monoclinic KMgPO₄ (Cc) by ML-r2SCAN and HSE06 → static dielectric constant 5.84
tetragonal Ga₈CoHgP₈Se₂ (I4/mmm), phosphorus vacancy (V_P), at the chemical potential limit most favorable to the defect by ML-r2SCAN+rVV10 with HSE06 band edges (remark: further charges may be stable) → defect formation energy with E_F halfway between the VBM and CBM 2.10 eV
Fm-3m ScSb(100) on Fd-3m Si(110), fit 4 by ML-r2SCAN+rVV10 (remark: this method failed a lab check) → interfacial work of separation 1.28 J m⁻²
monoclinic Ag₁₂Zn₁₂In₁₁ZrSe₃₆ (Cm) by ML-r2SCAN+rVV10 → bulk modulus B_0 57 GPa